According to ML-DFT-r2SCAN, monoclinic intermetallic Ca3Cu2Al4 in No. 12 has a formation energy of -0.26 eV/atom.
According to ML-RPBE, the (110) surface of HfFe4Ga in F-43m has a ΔE_H (RPBE) of -0.70 eV.
According to ML-DFT-r2SCAN, a single Ti ↔ Pd site swap in tetragonal intermetallic LaPd2Ti2 in No. 129 (charge: 0) has an antisite pair formation energy (nearby sites) of 0.81 eV.
According to ML-DFT-r2SCAN, monoclinic NbAlMoPb5O12 in No. 14 has a static k value of 54.2.
According to an ML model of a dielectric-dependent hybrid + spin-orbit coupling, the junction between lead titanate and K0.5Ag0.5Ta0.75Sb0.25O3, strained to Ba0.5Ca0.5Sn0.75Ti0.25O3 (001) (remark: this method failed a lab check) has an electron barrier from the first layer into the second layer of 0.37 eV.
According to ML-HSE06 + spin-orbit coupling, the junction between Si0.09375Ge0.90625 and In0.125Al0.5625Ga0.3125As0.625P0.375, strained to Si0.375Ge0.625 (001) (remark: this method failed a lab check) has a hole barrier from the first layer into the second layer of 0.99 eV.
At the ML-r2SCAN+rVV10 level, a single Sb ↔ P site swap in monoclinic Sc18Sb3P7S8 in No. 8 (charge: 0) shows an antisite pair formation energy (nearby sites) of 0.05 eV.
According to ML-HSE06 + spin-orbit coupling, the junction between In0.0625Ga0.9375Sb and cadmium selenide, strained to GaSb (110) (remark: this method failed a lab check) has an electron barrier from the first layer into the second layer of -0.62 eV.
According to ML-DFT-r2SCAN, amorphous Sb12Si7Se81 (remark: a learned potential made the glass) has a total dielectric constant (electronic + ionic) of 11.6.
At the ML-DFT-r2SCAN level, tetragonal intermetallic Sc2HfMn in No. 123 shows an estimated energy gap of 0.00 eV.
At the ML-DFT-HSE06 level, the (120) surface of GeNbO4 in Pna21 (from the bulk band edges) shows a VBM depth below vacuum of 7.34 eV.
According to ML-DFT-r2SCAN, monoclinic intermetallic Co8Nb2Ir in No. 12 has a K0 of 210 GPa.
At the ML-r2SCAN+rVV10 level, aluminum (100)/monolayer MoSSe (S side down) shows a rigid work of separation of 0.49 J/m².
According to ML-r2SCAN+rVV10, two-layer CrAgTi2Se6 (remark: this method failed a lab check) has an energy per unit area required to separate the layers of 0.331 J/m².
At the ML-r2SCAN+U level, monoclinic Li4VBr6F in No. 8 shows a hole effective mass mh* of 6.1 m₀.
According to ML-DFT-r2SCAN, orthorhombic yttrium nickel phosphide (YNiP2) in No. 62 has a K0 of 117 GPa.
According to ML-DFT-HSE06, trigonal strontium magnesium nickel hydride (SrMg2NiH8) in No. 164 has an estimated energy gap of 1.45 eV.
At the ML-DFT-r2SCAN level, Hf2AlZn4Pd3 in F-43m shows an electron-phonon resistivity at 300 K of 48 μΩ-cm.
According to ML-DFT-HSE06, BaYLaTe4 in Pnma has an estimated energy gap of 1.35 eV.
According to ML-r2SCAN+D3, a-As25Sb27Se48 (remark: a learned potential made the glass) has an estimated band gap excluding tail states of 1.42 eV.
At the ML-DFT-r2SCAN level, the amorphous silica/MgPb interface (remark: a learned potential made the glass) shows an unrelaxed work of adhesion of 0.53 J/m².
At the ML-r2SCAN+rVV10 level, amorphous 57SnO2–37SiO2–6ZnO (mol%) (remark: a learned potential made the glass) shows a ΔEf of -2.14 eV/atom.
At the ML-r2SCAN+rVV10 level, IrGe (011) [Pnma] on SiC2N4 (111) [Pn-3m] (remark: this method failed a lab check) shows a work per unit area to separate the interface into two free surfaces of 1.10 J/m².
At the ML-r2SCAN on a learned potential's paths level, O vacancy migration in triclinic Sc6Si10O29 in No. 2 (ion charge: 2, path: the easiest) shows a migration barrier of 1.06 eV.
At the ML-r2SCAN+U level, triclinic MnP2O7 in No. 2 shows an electron band mass of 3.1 m₀.
According to ML-DFT-HSE06, orthorhombic C11H10S4O in No. 41 has an estimated energy gap of 3.13 eV.
According to ML-DFT-r2SCAN, a monoclinic HoCu3Ni6Pt28Pb(010) slab in No. 8 has a vacuum work function of 5.01 eV.
According to ML-HSE06 + spin-orbit coupling, the junction between In0.875Al0.125Sb and aluminum antimonide, strained to In0.5625Al0.4375Sb (001) (remark: this method failed a lab check) has an electron barrier from the first layer into the second layer of 0.50 eV.
According to ML-DFT-r2SCAN, a dilute In impurity in cubic Ir in No. 225 has a solution enthalpy referenced to the pure solute element of 0.51 eV.
According to ML-DFT-HSE06, orthorhombic lithium aluminum arsenide (Li3AlAs2) in No. 72 has an estimated energy gap of 1.72 eV.
At the ML-DFT-r2SCAN level, the amorphous alumina/BaSn interface (remark: a learned potential made the glass; this method failed a lab check) shows an EWF of 3.27 eV.
At the ML-DFT-r2SCAN level, the amorphous alumina/crystalline AlTc interface, with 7 O/nm² at the interface (remark: a learned potential made the glass) shows an unrelaxed work of adhesion of 2.46 J/m².